Machine-learning estimates, not calculations

ML-predicted HSE06 hybrid DFT gives an iron–molybdenum defect pair (Feᵢ–Mo_Zr) in monoclinic zirconium(IV) oxide a binding energy (positive if they attract) (Mo_Zr(+2) + Fe_i(+2) → Mo_Zr–Fe_i(+4)) of -0.49 eV.